Machine-learning estimates for possibly hypothetical materials

Crystal & Method & Interface energy [J/m²] \\
\hline
Si(111)/LaZn interface & ML-r²SCAN & -0.49 \\
LaB6 on Si(001), with segregated As & ML-r²SCAN & 1.38 \\